Surrogate-model predictions

hexagonal HfB2(10-11)/A15 Cr3Si(111) junction by ML-r2SCAN+rVV10 -> work of separation 4.32 J/m²
Im-3m Na(110) on P63/mmc Hf2S(10-12) by ML-r2SCAN+rVV10 -> work of separation 1.17 J/m²